Estimated by a model fitted to DFT

According to ML-estimated r2SCAN+rVV10, LaOCl(001) covered by Ni3Sn4(100) (remark: this method failed a lab check: work of separation) has an interface separation energy of 0.8 J/m².
According to ML-estimated r2SCAN+rVV10, CdO(100) covered by Ba3SiO5(001) has an interface separation energy of 0.7 J/m².
According to ML-estimated r2SCAN+rVV10, Sb(0001) covered by BaAg5(10-10) has an interface separation energy of 0.9 J/m².
At the ML-estimated r2SCAN+rVV10 level, Pm-3m TbZn(110) on R-3 CaMgC2O6(10-11) (remark: this method failed a lab check: work of separation) shows an interface separation energy of 0.9 J/m².
According to ML-estimated r2SCAN+rVV10, Ccce AuSn4(010) on Pm-3m HfIr3(111) has an interface separation energy of 2.8 J/m².
At the ML-estimated r2SCAN+rVV10 level, Pt2Ge3(001) covered by TiB(001) shows an interface separation energy of 3.3 J/m².
At the ML-estimated r2SCAN+rVV10 level, P-3m1 Ti2O(01-11) on P4/mmm CuAu(001) shows an interface separation energy of 3.1 J/m².
At the ML-estimated r2SCAN+rVV10 level, Fm-3m CaSe(100) on Fddd Sc2Te3(001) shows an interface separation energy of 0.4 J/m².
According to ML-estimated r2SCAN+rVV10, Fm-3m Ag(111) on Pm-3m VRh3(110) has an interface separation energy of 2.7 J/m².
According to ML-estimated r2SCAN+rVV10, YSe(100) covered by TaC(100) has an interface separation energy of 1.3 J/m².
At the ML-estimated r2SCAN+rVV10 level, I4/mcm Zr2Ni(101) on I41/amd WB(112) shows an interface separation energy of 4.3 J/m².
At the ML-estimated r2SCAN+rVV10 level, Cmcm LaRh(010) on Pnma SrHfO3(101) (remark: this method failed a lab check: work of separation) shows an interface separation energy of 2.3 J/m².
At the ML-estimated r2SCAN+rVV10 level, P63/mmc AuSn(10-10) on F-43m BeTe(100) (remark: this method failed a lab check: work of separation) shows an interface separation energy of 0.9 J/m².
At the ML-estimated r2SCAN+rVV10 level, CuSe2(010) covered by V2C(110) shows an interface separation energy of 4.7 J/m².
At the ML-estimated r2SCAN+rVV10 level, BaBiO3(111) covered by Th2N2Te(103) shows an interface separation energy of 1.6 J/m².
At the ML-estimated r2SCAN+rVV10 level, FeSe2(101) covered by TaS2(0001) (remark: this method failed a lab check: work of separation) shows an interface separation energy of 0.4 J/m².